{"compound": "rhombohedral Sb(0001) on a cubic FeSi(110) substrate", "method": "ML-r2SCAN+rVV10", "remark": "this method failed a lab check", "work of separation [J/m²]": 1.50}